Estimates, from a fitted model

KLa2C3O9F -> ML-estimated highest phonon frequency: 1558 cm^-1
NaAu0.98Ag0.02C2N2 -> ML-estimated highest phonon frequency: 2237 cm^-1
InAlO3 -> ML-estimated highest phonon frequency: 710 cm^-1
LuNa2H2Cl3O10 -> ML-estimated highest phonon frequency: 1601 cm^-1